Estimated by a model fitted to DFT

estimated r2SCAN+rVV10 predicts that Ir2P(100) (Fm-3m) on a C(100) (Fd-3m) substrate (remark: this method failed a lab check: work of separation) has an ideal work of separation of 6.55 J/m². estimated r2SCAN+rVV10 gives HfN(100) (Fm-3m) on an OsAl2(110) (I4/mmm) substrate (remark: this method failed a lab check: work of separation) an ideal work of separation of 2.83 J/m². estimated r2SCAN+rVV10 predicts that Ir2Si(001) (Pnma) on a KErTe2(10-14) (R-3m) substrate (remark: this method failed a lab check: work of separation) has an ideal work of separation of 1.4 J/m². estimated r2SCAN+rVV10 gives ScGe(001) (Cmcm) on a PrPt2(100) (Fd-3m) substrate an ideal work of separation of 2.72 J/m². estimated r2SCAN+rVV10 gives Cmmm Nb5B6(010) on P4/mmm TaRu(101) an ideal work of separation of 4.54 J/m². estimated r2SCAN+rVV10 predicts that LaRhO3(001) (Pnma) on a BaTiO3(110) (P4mm) substrate has an ideal work of separation of 2.91 J/m². estimated r2SCAN+rVV10 gives Fm-3m Cu(100) on I4/mcm Nb5Ge3(101) an ideal work of separation of 3.06 J/m². estimated r2SCAN+rVV10 predicts that a Sc(0001)/Sc2Si2O7(110) stack (remark: this method failed a lab check: a work of adhesion's change between two substrates) has an ideal work of separation of 1.59 J/m². estimated r2SCAN+rVV10 predicts that B6As(10-11) (R-3m) on a CaCl2(010) (Pnnm) substrate has an ideal work of separation of 0.79 J/m². estimated r2SCAN+rVV10 predicts that a Mg(0001)/LiGaO2(010) stack (remark: this method failed a lab check: a work of adhesion's change between two substrates) has an ideal work of separation of 1.42 J/m². estimated r2SCAN+rVV10 gives P63/mmc PtSn(10-10) on P4/mmm CuAu(001) an ideal work of separation of 2.54 J/m². estimated r2SCAN+rVV10 predicts that Ti(0001) (P6_3/mmc) on a Cu2ZnSiS4(110) (Pmn2_1) substrate (remark: this method failed a lab check: work of separation) has an ideal work of separation of 2.26 J/m². estimated r2SCAN+rVV10 predicts that Mo(110) (Im-3m) on an Yb3Si5(10-11) (P-62m) substrate has an ideal work of separation of 3.43 J/m². estimated r2SCAN+rVV10 gives LaNi2(111) (Fd-3m) on a ZnSiO3(100) (C2/c) substrate (remark: this method failed a lab check: work of separation) an ideal work of separation of 3.44 J/m². estimated r2SCAN+rVV10 predicts that Co2Si(001) (Pnma) on a FeBO3(10-14) (R-3c) substrate (remark: this method failed a lab check: work of separation) has an ideal work of separation of 1.4 J/m². estimated r2SCAN+rVV10 predicts that PrPt2(110) (Fd-3m) on a Cu3NbS4(110) (P-43m) substrate (remark: this method failed a lab check: work of separation) has an ideal work of separation of 1.79 J/m². estimated r2SCAN+rVV10 predicts that Pt2Ge(10-10) (P-62m) on a NbB(010) (Cmcm) substrate has an ideal work of separation of 4.66 J/m². estimated r2SCAN+rVV10 predicts that HfTe2(0001) (P-3m1) on a TaSe3(10-1) (P2_1/m) substrate has an ideal work of separation of 0.24 J/m². estimated r2SCAN+rVV10 gives Rb2HgO2(101) (I4/mmm) on a CaBr2(110) (Pnnm) substrate an ideal work of separation of 0.21 J/m². estimated r2SCAN+rVV10 gives Ta2N(11-2-1) (P-31m) on a TmAu(100) (Pm-3m) substrate an ideal work of separation of 3.23 J/m². estimated r2SCAN+rVV10 predicts that Zr5Al3C(10-11) (P6_3/mcm) on a Ni3N(0001) (P6_322) substrate has an ideal work of separation of 4.13 J/m². estimated r2SCAN+rVV10 predicts that W(100) (Im-3m) on a Cu3AsS4(110) (Pmn2_1) substrate (remark: this method failed a lab check: work of separation) has an ideal work of separation of 3.38 J/m². estimated r2SCAN+rVV10 predicts that BaTiO3(210) (P4mm) on a PbTiO3(210) (P4mm) substrate has an ideal work of separation of 3.08 J/m². estimated r2SCAN+rVV10 predicts that C(0001) (P6_3/mmc) on a Ca4Bi2O(001) (I4/mmm) substrate (remark: this method failed a lab check: work of separation) has an ideal work of separation of 0.3 J/m².